Properties predicted by machine learning for materials that may not exist.

amorphous 78SiO2–11.6Al2O3–10.4B2O3 (mol%) by ML-r2SCAN+rVV10 (remark: a learned potential made the glass) => mass density ρm 2.23 g cm⁻³
a-Hf17Se83 by ML-r2SCAN+rVV10 (remark: a learned potential made the glass) => mass density ρm 5.47 g cm⁻³
amorphous Zr47Nb31Ta22 alloy by ML-r²SCAN (remark: a learned potential made the glass) => mass density ρm 8.90 g cm⁻³
amorphous 50Al2O3–50P2O5 (mol%) by ML-r2SCAN+rVV10 (remark: a learned potential made the glass) => mass density ρm 2.57 g cm⁻³